Estimates, from a fitted model

ML-estimated out-of-plane lattice constant of N2 Ni1 P1 [I-42d] is 7.7 Å at RT.
ML-estimated thermal conductivity λ of Mg1 Na2 Se2 is 2.9 W/(m K) at RT.
ML-estimated melting point of I2 O7 is 450 K at RT.
ML-estimated thermal expansion coefficient α of Hf3 O8 Si1 is 8.2 10⁻⁶ K⁻¹ at RT.
ML-estimated band gap of CsGdZn$_{0.9}$Cd$_{0.1}$Te$_3$ is 2.01 electron volts at RT.
ML-estimated formation enthalpy of C1 Ge1 is 0.11 eV atom⁻¹ at RT.
ML-estimated formation enthalpy of YH3C3O6 is -1.46 eV atom⁻¹ at RT.
ML-estimated Young's modulus of Cd1 Ga2 Lu1 Ni1 is 125 GPa at RT.
ML-estimated thermal expansion coefficient α of MgSm2O4 is 15.5 10⁻⁶ K⁻¹ at RT.
ML-estimated Young's modulus of Fe2 O9 Se2 is 82 GPa at RT.
ML-estimated band gap of C1 Lu1 S3 is 2.75 electron volts at RT.
ML-estimated electron affinity χ of Ga1 Rb3 Sb2 is 2.82 eV at RT.